Estimated by a model fitted to DFT

At the ML-predicted r²SCAN level, diffusion of interstitial Co in zinc-blende ZnS (q = +3) shows a migration barrier of 1.09 eV. According to ML-predicted HSE, C migration by the interstitial mechanism in ZrSiO4 (I41/amd) (zircon-type, charge +2) has a migration barrier of 1.69 eV. According to ML-r²SCAN, Ca migration by the interstitial mechanism in YOF (R-3m) (rhombohedral, charge +2) has a migration barrier of 1.75 eV. According to surrogate HSE, Vac_O-mediated C_O diffusion in tetragonal ZrO2 (q = 0) has a migration barrier of 1.52 eV. At the estimated r²SCAN level, Ge migration by the interstitial mechanism in SnO2 (P42/mnm) (rutile, charge 0) shows a migration barrier of 0.68 eV. According to estimated r²SCAN, Vac_N-mediated Cu_N diffusion in rock-salt ZrN has a migration barrier of 3.56 eV. According to ML-predicted r²SCAN, diffusion of interstitial N in zinc-blende GaP (q = 0) has a migration barrier of 1.33 eV. At the ML-r²SCAN level, P migration by the interstitial mechanism in MoS2 (P63/mmc) (bulk 2H, charge +1) shows a migration barrier of 0.86 eV. According to ML-predicted r²SCAN, Vac_Si-mediated W_Si diffusion in 4H-SiC (q = -2) has a migration barrier of 3.92 eV. At the surrogate HSE level, Vac_Ga-mediated Li_Ga diffusion in zinc-blende GaSb (q = -1) shows a migration barrier of 1.51 eV. At the estimated r²SCAN level, As migration by the interstitial mechanism in HfO2 (Pca21) (polar orthorhombic, charge +1) shows a migration barrier of 1.28 eV. According to surrogate HSE, Co migration by the interstitial mechanism in AlAs (F-43m) (zinc-blende, charge +1) has a migration barrier of 0.64 eV. At the ML-estimated r²SCAN level, diffusion of interstitial In in zinc-blende ZnTe (q = +1) shows a migration barrier of 1.06 eV. According to surrogate r²SCAN, diffusion of interstitial Re in diamond-cubic Ge (q = +2) has a migration barrier of 0.99 eV. At the ML-r²SCAN level, Vac_Zn-mediated Si_Zn diffusion in zinc-blende ZnSe (q = -2) shows a migration barrier of 1.71 eV. According to ML-predicted HSE, Vac_La-mediated C_La diffusion in hexagonal La2O3 (q = -2) has a migration barrier of 1.95 eV.